Machine-learning estimates, not calculations

Within ML-HSE06, a pair made of interstitial vanadium and a lanthanum atom occupying a hafnium lattice site in hafnia (HfO2) in #29 is found to have an E_bind ((La_Hf-vanadium_i)^{2+} from La_Hf^{-} + vanadium_i^{3+}, energy cost of separating the pair) of 0.79 eV.
Within ML-predicted HSE06, a pair made of a missing oxygen atom and a magnesium atom occupying a tin lattice site (v_O–Mg_Sn) in rutile tin dioxide (remark: shallow levels aren't counted) is found to have a (+/2+) charge transition level above the VBM of 0.31 eV.
A pair made of interstitial lithium and a carbon atom occupying a silicon lattice site (Li_i–C_Si) in α-quartz silica in #154 was studied in ML-predicted HSE06, where its E_bind ((C_Si-Li_i)^{-} from C_Si^{0} + Li_i^{-}, energy cost of separating the pair) equals 2.17 eV.
C on O's site next to Re on Zr's site in HfZrO4 in Pc (an ordered alloy) was studied in ML-predicted HSE06 (remark: shallow levels aren't counted), where its (0/+) charge transition level above the VBM equals 3.44 eV.
A pair made of substitutional tellurium and substitutional palladium (Te_Si–Pd_Si) in silicon (Si) was studied in ML-estimated HSE06, where its E_bind ((Pd_Si-Te_Si)^{2+} from Pd_Si^{0} + Te_Si^{2+}, energy cost of separating the pair) equals 0.85 eV.
A pair made of a copper atom occupying a silicon lattice site and a beryllium atom occupying a hafnium lattice site (Cu_Si–Be_Hf) in zircon-type hafnium silicate was studied in estimated HSE06, where its E_bind ((Be_Hf-Cu_Si)^{2+} from Be_Hf^{+} + Cu_Si^{+}, energy cost of separating the pair) equals 1.09 eV.
Within ML-predicted HSE06, a pair made of interstitial lithium and interstitial cobalt (Li_i–Co_i) in carbon (C) in #227 is found to have an E_bind (EF at midgap, energy cost of separating the pair) of -0.3 eV.
Within ML-HSE06, a pair made of a titanium atom occupying an aluminum lattice site and an indium atom occupying an aluminum lattice site (Ti_Al–In_Al) in α-aluminum oxide in #167 is found to have an E_bind (neutral pair from neutral constituents, energy cost of separating the pair) of 0.06 eV.
Within surrogate r2SCAN, cadmium diffusing interstitially in silicon carbide (SiC) in #216 (3C, q=+2) is found to have a migration barrier of 2.05 eV.
A pair made of interstitial beryllium and a missing nitrogen atom (Be_i–v_N) in gallium nitride (GaN) was studied in ML-predicted HSE06 (remark: shallow levels aren't counted), where its (+/3+) charge transition level above the VBM equals 1.56 eV.
A pair made of a missing aluminum atom and a tin atom occupying a lanthanum lattice site (v_Al–Sn_La) in rhombohedral perovskite LAO was studied in ML-HSE06, where its E_bind ((Sn_La-v_Al)^{2+} from Sn_La^{+} + v_Al^{+}, energy cost of separating the pair) equals 0.53 eV.
Within surrogate HSE06, a pair made of an yttrium atom occupying an aluminum lattice site and a chlorine atom occupying a nitrogen lattice site (Y_Al–Cl_N) in aluminum nitride (AlN) is found to have an E_bind (EF at the CBM, energy cost of separating the pair) of 0.4 eV.